Estimated by a model fitted to DFT

Task: estimate the ML-predicted HSE result for the zirconium-cadmium pair (Zr(Hf)–Cd(Hf)) in hafnium zirconate (Pc) (an ordered alloy).
Answer: pairing energy (positive means attraction) for Cd(Hf)¹⁺ + Zr(Hf)⁰ → (Cd(Hf)-Zr(Hf))¹⁺ 0.19 eV

Q: What does ML-HSE give for Cl on N's site next to interstitial Ni in h-BN (P63/mmc)?
A: The pairing energy (positive means attraction) for p-type limit, EF = Ev is -2.24 eV.

Q: What does surrogate HSE give for interstitial titanium (Ti(i)) diffusion in monoclinic zirconium(IV) oxide (singly positive)?
A: The migration barrier is 2.73 eV.

Task: estimate the surrogate HSE result for Zr on Ga's site next to interstitial O in wurtzite GaN (P63mc).
Answer: pairing energy (positive means attraction) for Zr(Ga)¹⁺ + O(i)⁰ → (Zr(Ga)-O(i))¹⁺ 0.61 eV

Task: estimate the estimated HSE result for Re on La's site next to a vacancy of O in hexagonal La2O3 (P-3m1) (remark: shallow levels aren't counted).
Answer: (2-/1-) defect level below the bottom of the conduction band 0.81 eV

Task: estimate the estimated r²SCAN result for migration of the La(Ga)–V(Ga) pair in zinc-blende gallium monophosphide (triply negative).
Answer: migration barrier 2.46 eV

Q: What does ML-estimated HSE give for a vacancy of Zn next to interstitial Li in wurtzite ZnO (P63mc) (remark: shallow levels aren't counted)?
A: The (0/1+) defect level above the top of the valence band is 0.08 eV.

Task: estimate the ML-HSE result for the sulfur-tellurium pair (S(i)–Te(S)) in 2H-moly disulfide (P6_3/mmc).
Answer: pairing energy (positive means attraction) for Te(S)⁰ + S(i)²⁻ → (Te(S)-S(i))²⁻ 0.07 eV

Task: estimate the surrogate HSE result for the silicon-nitrogen pair (Si(Al)–N(As)) in zinc-blende aluminium arsenide (remark: shallow levels aren't counted).
Answer: (1-/1+) defect level above the top of the valence band 1.78 eV

Task: estimate the ML-predicted HSE result for migration of the P(N)–V(N) pair in β-trisilicon tetranitride (singly negative).
Answer: migration barrier 4.85 eV

Task: estimate the ML-estimated HSE result for the oxygen-tin pair (O(i)–Sn(Si)) in 4H-carborundum.
Answer: pairing energy (positive means attraction) for Sn(Si)⁰ + O(i)¹⁺ → (Sn(Si)-O(i))¹⁺ -0.1 eV

Q: What does ML-HSE give for the nitrogen-chlorine pair (N(i)–Cl(i)) in monoclinic gallium sesquioxide (remark: shallow levels aren't counted)?
A: The (2-/1-) defect level above the top of the valence band is 3.95 eV.

Task: estimate the estimated HSE result for the oxygen-beryllium pair (O(i)–Be(Hf)) in hafnium(IV) oxide (Pca2_1) (remark: shallow levels aren't counted).
Answer: (4-/2-) defect level above the top of the valence band 2.81 eV

Q: What does estimated r²SCAN give for interstitial sulfur (S(i)) diffusion in rutile germanium(IV) oxide (doubly positive)?
A: The migration barrier is 1.51 eV.

Q: What does estimated HSE give for the iron-calcium pair (Fe(i)–Ca(W)) in 2H-tungsten(IV) sulfide?
A: The pairing energy (positive means attraction) for Ca(W)¹⁻ + Fe(i)¹⁺ → (Ca(W)-Fe(i))⁰ is 1.92 eV.

Task: estimate the ML-predicted HSE result for the carbon-magnesium pair (C(i)–Mg(Ga)) in zinc-blende gallium monoarsenide (F-43m) (remark: shallow levels aren't counted).
Answer: (0/1+) defect level above the top of the valence band 0.38 eV